Estimates from a network trained on simulations for real and hypothetical materials.

LaB6(111) on top of Pd3Sn(111)
functional: ML-r2SCAN+rVV10
contact potential: -0.88 eV